A fitted model's guesses for real and hypothetical materials:

ML-r2SCAN with HSE06 band edges predicts that Zr2Cu on AlGaN2(10-10) (remark: this method failed a lab check) has a Schottky barrier to the conduction band of 1.5 eV. ML-r2SCAN with HSE06 band edges gives a ZrZn contact on 4H-SiC(000-1) (remark: this method failed a lab check) a Schottky barrier to the conduction band of 1.5 eV. ML-r2SCAN with HSE06 band edges predicts that a HfGa3 contact on GaN(000-1) (remark: this method failed a lab check) has a Schottky barrier to the conduction band of 0.7 eV. ML-r2SCAN with HSE06 band edges predicts that a ScNi contact on SiGe(100) (remark: this method failed a lab check) has a Schottky barrier to the conduction band of 0.3 eV. ML-r2SCAN with HSE06 band edges predicts that a Ta2AlC contact on F-terminated diamond(100) (remark: this method failed a lab check) has a Schottky barrier to the conduction band of 1.0 eV. ML-r2SCAN with HSE06 band edges gives a ReSi contact on 4H-SiC(000-1) (remark: this method failed a lab check) a Schottky barrier to the conduction band of 1.6 eV. ML-r2SCAN with HSE06 band edges predicts that a Ti2Ga contact on BeTe(110) (remark: this method failed a lab check) has a Schottky barrier to the conduction band of 1.5 eV. ML-r2SCAN with HSE06 band edges predicts that a HfGa2 contact on GaN(10-10) (remark: this method failed a lab check) has a Schottky barrier to the conduction band of 0.6 eV. ML-r2SCAN with HSE06 band edges gives Sc3In on c-BN(110) (remark: this method failed a lab check) a Schottky barrier to the conduction band of 3.2 eV. ML-r2SCAN with HSE06 band edges gives Rh2Sn on ZnO(0001) (remark: this method failed a lab check) a Schottky barrier to the conduction band of 0.0 eV. ML-r2SCAN with HSE06 band edges gives a TaV2 contact on 3C-SiC(100) (remark: this method failed a lab check) a Schottky barrier to the conduction band of 0.3 eV. ML-r2SCAN with HSE06 band edges predicts that a Ru contact on β-Ga2O3(001) (remark: this method failed a lab check) has a Schottky barrier to the conduction band of 1.0 eV. ML-r2SCAN with HSE06 band edges gives an Ag3Sb contact on GaN(000-1) (remark: this method failed a lab check) a Schottky barrier to the conduction band of 2.2 eV. ML-r2SCAN with HSE06 band edges gives a VSi2 contact on InAs(100) (remark: this method failed a lab check) a Schottky barrier to the conduction band of -0.4 eV. ML-r2SCAN with HSE06 band edges gives an YZn3 contact on Si(110), with O segregated at the interface (remark: this method failed a lab check) a Schottky barrier to the conduction band of 0.4 eV. ML-r2SCAN with HSE06 band edges gives a TiC contact on AlAs(001) (remark: this method failed a lab check) a Schottky barrier to the conduction band of 0.6 eV.